Estimates for ideal, clean interfaces

Crystal	Method	W_sep [J/m2]
ruthenium dioxide (100) on top of Y3Ge4(001)	ML-estimated r2SCAN+rVV10	3.12
nickel(110) on top of V3Sb(110)	ML-estimated r2SCAN+rVV10	5.39